Estimates, from a fitted model

Columns: ML-estimated band gap [eV]; ML-estimated volume per atom [Å³]
K2Dy2Sb2Se9, 1.4 28.4
AsLiO2.76Te0.24, 3.7 13.26
HfSi1.4Ge0.6S6, 2.6 23.3
Rb2AlAgBr6, 3.8 33.3
BaAl2SiO6, 6.7 12.56
Zn0.9Co0.1S, 3.1 19.58
Cs0.4Rb0.6CeSe2, 2.4 34.2
Ag1.95Na0.05ZrF2Se2O6, 3.2 14.09
Hf2V4CoS14, 0.76 19.66
CdAl1.6Ga0.4S4, 3.8 22.4
SrLi1.5K0.5SnTe4, 1.2 32.0
Al2CoS4, 2.0 18.24
Na2TeWO6, 3.9 14.22
Cs3TbCdSi3S10, 3.4 27.7
PdCd3(SCl2)2, 2.1 24.0
Ta0.3Nb0.7InO4, 4.2 11.93
Ba2Te5In2Fe3S3, 0.79 28.5
Cs2SnI3Cl3, 2.0 37.9
Cs3.96Li0.04HgSe4HO0.5, 1.7 35.0
Ce2PbI2, 0.78 38.2
La2O10Sn3Sr, 4.2 13.62
Sc0.34Ga0.66N, 3.6 12.03
K2Ta4O11, 3.9 13.97
Cd1.9Hg0.1GaAgS4, 2.2 23.2